# Learned estimates of DFT results for real and hypothetical materials (not simulated directly)

ML-r2SCAN predicts that orthorhombic CrW$_5$ [No. 65] has an imaginary dielectric function ε$_2$ (interband only) at 2 eV of 25.9. ML-r2SCAN predicts that hexagonal La$_6$FeHf$_2$ [No. 189] has an imaginary dielectric function ε$_2$ (interband only) at 2 eV of 24.4.